Machine-learning estimates, not calculations

With ML-HSE06, we obtain for interstitial H as a nearest neighbour of the As-on-Ce substitution in cubic CeO2 (remark: shallow levels aren't counted) a transition level above valence band (+2/0) of 2.42 eV. Calculations on the 1NN complex of substitutional Al on the Zn site with the Ga-on-O substitution in InGaZnO4 (P2/m) (an ordered alloy) with surrogate HSE06 (remark: shallow levels aren't counted) yield a E(+2/+1) − E_VBM of 1.84 eV. Calculations on Ti on W's site next to a vacancy of W in bulk 2H-WS2 with ML-HSE06 (remark: shallow levels aren't counted) yield a ε(-2/-3) above the valence band maximum of 1.34 eV. With estimated HSE06, we obtain for a complex of interstitial H and a N interstitial in β-Si3N4 (P63/m) (remark: shallow levels aren't counted) a location of ε(+2/+1) above the valence band edge of 0.24 eV. Calculations on a nearest-neighbor pair of an extra, interstitial nickel atom and sulfur substituting for oxygen in anatase TiO2 with ML-HSE06 (remark: shallow levels aren't counted) yield a ε(+4/+2) referenced to the valence band edge of 2 eV. Calculations on the Nb_Si-Zn_Si pair in quartz (SiO2) (P3221) with ML-estimated HSE06 (remark: shallow levels aren't counted) yield a 0/-1 ionization level above the VBM of 1.96 eV. With surrogate HSE06, we obtain for As substituting for O directly beside C at a site normally held by La in hexagonal La2O3 (remark: shallow levels aren't counted) a -2/-4 charge-state transition energy above the VBM of 4.23 eV. Calculations on the Hf_Ga-Na_i complex in zinc-blende GaP (F-43m) with ML-estimated HSE06 (remark: shallow levels aren't counted) yield a +2/0 ionization level above the VBM of 2.12 eV. With estimated hybrid DFT (HSE06), we obtain for Zr on Al's site next to interstitial vanadium (V, which isn't a vacancy) in alpha-Al2O3 (R-3c) (remark: shallow levels aren't counted) an ε(2+/+) − Ev of 5.07 eV. Calculations on Cu on Ca's site next to interstitial Co in CaF2 (Fm-3m) with ML-estimated HSE06 (remark: shallow levels aren't counted) yield a E(-1/-2) − E_VBM of 8.22 eV. With ML-predicted HSE06, we obtain for one Mn atom in an interstitial position immediately neighbouring an extra Cu atom between lattice sites in silicon (remark: shallow levels aren't counted) a +1/0 level, VBM-referenced of 0.7 eV. With ML-HSE06, we obtain for the nearest-neighbour configuration of Fe occupying one Al site and As substituting for N in w-AlN (remark: shallow levels aren't counted) a +2/+1 thermodynamic level (from VBM) of 0.68 eV.